# Estimates from a network trained on simulations for materials that may not exist (not simulated directly)

According to ML-r2SCAN with HSE06 band edges, Co on Hf's site in HfO2 (Pca21) (in the growth that favours it most) (remark: further charges may be stable) has a formation energy with Fermi level at valence band top (charge +2) of 1.24 eV.
At the ML-r2SCAN with HSE06 band edges level, V_O in Ge9O3N10 (P63, No. 173) (at the chemical potential limit most favorable to the defect) (remark: further charges may be stable) shows a formation energy with Fermi level at valence band top (charge +2) of -1.11 eV.
At the ML-r2SCAN+rVV10 with HSE06 band edges level, S vacancy in SrAu2S2 (I41/amd) (in the growth that favours it most) (remark: further charges may be stable) shows a formation energy with Fermi level at valence band top (charge +2) of 1.74 eV.
At the ML-r2SCAN+rVV10 with HSE06 band edges level, V_N in ordered Sr2CdSi1.5Sn1.5N6 (Amm2, No. 38) (at the chemical potential limit most favorable to the defect) (remark: further charges may be stable) shows a formation energy with Fermi level at valence band top (charge +2) of -0.51 eV.
According to ML-r2SCAN+rVV10 with HSE06 band edges, V_Te in Al2Ag2Te3O (C2, No. 5) (at the chemical potential limit most favorable to the defect) (remark: further charges may be stable) has a formation energy with Fermi level at valence band top (charge +2) of 1.38 eV.
According to ML-r2SCAN with HSE06 band edges, Li_Ca in Ga2Ca3P4 (C2/c, No. 15) (at the chemical potential limit most favorable to the defect) (remark: further charges may be stable) has a formation energy with Fermi level at valence band top (charge +2) of 1.70 eV.
According to ML-r2SCAN with HSE06 band edges, N_O in lanthanum disilicate (La2Si2O7) (P-1, No. 2) (at the chemical potential limit most favorable to the defect) (remark: further charges may be stable) has a formation energy with Fermi level at valence band top (charge +2) of -0.96 eV.
According to ML-r2SCAN+rVV10 with HSE06 band edges, Mg_As in CaAs (P-62m, No. 189) (at the chemical potential limit most favorable to the defect) (remark: further charges may be stable) has a formation energy with Fermi level at valence band top (charge +2) of 2.07 eV.
According to ML-r2SCAN+rVV10 with HSE06 band edges, Se_i in VLi3Se4 (I-42m, No. 121) (at the chemical potential limit most favorable to the defect) (remark: further charges may be stable) has a formation energy with Fermi level at valence band top (charge +2) of 0.48 eV.
According to ML-r2SCAN with HSE06 band edges, interstitial P in BeSiP2 (I-42d) (in the growth that favours it most) (remark: further charges may be stable) has a formation energy with Fermi level at valence band top (charge +2) of 2.92 eV.
According to ML-r2SCAN with HSE06 band edges, Mn on Sn's site in SnO (Fm-3m) (in the growth that favours it most) (remark: further charges may be stable) has a formation energy with Fermi level at valence band top (charge +2) of 0.98 eV.
At the ML-r2SCAN with HSE06 band edges level, Ti_Zr in zirconium oxide (ZrO2) (P42/nmc, No. 137) (at the chemical potential limit most favorable to the defect) (remark: further charges may be stable) shows a formation energy with Fermi level at valence band top (charge +2) of -1.67 eV.
According to ML-r2SCAN with HSE06 band edges, Ge_i in CaGeN2 (Pbca, No. 61) (at the chemical potential limit most favorable to the defect) (remark: further charges may be stable) has a formation energy with Fermi level at valence band top (charge +2) of 0.79 eV.
At the ML-r2SCAN with HSE06 band edges level, Fe_Cu in Cu2BaO2 (I41/amd, No. 141) (at the chemical potential limit most favorable to the defect) (remark: further charges may be stable) shows a formation energy with Fermi level at valence band top (charge +2) of 0.70 eV.
According to ML-r2SCAN with HSE06 band edges, Ni_Zn in ordered Cd0.5Zn0.5O (P-4m2, No. 115) (at the chemical potential limit most favorable to the defect) (remark: further charges may be stable) has a formation energy with Fermi level at valence band top (charge +2) of -0.19 eV.
At the ML-r2SCAN with HSE06 band edges level, V_N in Ga2CdGeN4 (I-42m, No. 121) (at the chemical potential limit most favorable to the defect) (remark: further charges may be stable) shows a formation energy with Fermi level at valence band top (charge +2) of -0.28 eV.
At the ML-r2SCAN with HSE06 band edges level, N_O in DyRbO2 (R-3m, No. 166) (at the chemical potential limit most favorable to the defect) (remark: further charges may be stable) shows a formation energy with Fermi level at valence band top (charge +2) of 0.34 eV.
At the ML-r2SCAN with HSE06 band edges level, Ni_Sc in GaSc3O6 (R-3, No. 148) (at the chemical potential limit most favorable to the defect) (remark: further charges may be stable) shows a formation energy with Fermi level at valence band top (charge +2) of -0.09 eV.
According to ML-r2SCAN+rVV10 with HSE06 band edges, S_Mg in Mg3Se2S (Cc, No. 9) (at the chemical potential limit most favorable to the defect) (remark: further charges may be stable) has a formation energy with Fermi level at valence band top (charge +2) of 1.04 eV.
According to ML-r2SCAN with HSE06 band edges, Te vacancy in AgGaSnTe4 (I-4) (in the growth that favours it most) (remark: further charges may be stable) has a formation energy with Fermi level at valence band top (charge +2) of 1.56 eV.
At the ML-r2SCAN with HSE06 band edges level, O_i in indium germanate (In2Ge2O7) (C2/m, No. 12) (at the chemical potential limit most favorable to the defect) (remark: further charges may be stable) shows a formation energy with Fermi level at valence band top (charge +2) of 0.71 eV.
According to ML-r2SCAN with HSE06 band edges, P on O's site in Na4PbO4 (P-1) (in the growth that favours it most) (remark: further charges may be stable) has a formation energy with Fermi level at valence band top (charge +2) of 1.22 eV.
According to ML-r2SCAN with HSE06 band edges, La_Ta in Ta3LaO9 (Pnma, No. 62) (at the chemical potential limit most favorable to the defect) (remark: further charges may be stable) has a formation energy with Fermi level at valence band top (charge +2) of 3.21 eV.
At the ML-r2SCAN+rVV10 with HSE06 band edges level, Ga_As in gallium(III) arsenide (GaAs) (P63mc, No. 186) (at the chemical potential limit most favorable to the defect) (remark: further charges may be stable) shows a formation energy with Fermi level at valence band top (charge +2) of 2.12 eV.
According to ML-r2SCAN+rVV10 with HSE06 band edges, Se_Li in PaLi4Se4 (C2/m, No. 12) (at the chemical potential limit most favorable to the defect) (remark: further charges may be stable) has a formation energy with Fermi level at valence band top (charge +2) of 0.72 eV.
According to ML-r2SCAN+rVV10 with HSE06 band edges, V_Cd in ordered Mg0.25Hg0.5Cd0.25Se (P-1, No. 2) (at the chemical potential limit most favorable to the defect) (remark: further charges may be stable) has a formation energy with Fermi level at valence band top (charge +2) of 0.89 eV.
According to ML-r2SCAN with HSE06 band edges, Li on Sr's site in SrSiO3 (Pm-3m) (in the growth that favours it most) (remark: further charges may be stable) has a formation energy with Fermi level at valence band top (charge +2) of 2.39 eV.
At the ML-r2SCAN+rVV10 with HSE06 band edges level, V_Sn in SnBeAg2Te3Se (Cm, No. 8) (at the chemical potential limit most favorable to the defect) (remark: further charges may be stable) shows a formation energy with Fermi level at valence band top (charge +2) of 1.95 eV.
At the ML-r2SCAN+rVV10 with HSE06 band edges level, Li_La in LiLa3GeSe7 (P63, No. 173) (at the chemical potential limit most favorable to the defect) (remark: further charges may be stable) shows a formation energy with Fermi level at valence band top (charge +2) of 1.74 eV.
According to ML-r2SCAN+rVV10 with HSE06 band edges, V_S in AlCdAsS (R3m, No. 160) (at the chemical potential limit most favorable to the defect) (remark: further charges may be stable) has a formation energy with Fermi level at valence band top (charge +2) of 0.44 eV.
At the ML-r2SCAN with HSE06 band edges level, O_i in Sn2Sb6Te2Se9O44 (P21/c, No. 14) (at the chemical potential limit most favorable to the defect) (remark: further charges may be stable) shows a formation energy with Fermi level at valence band top (charge +2) of 0.64 eV.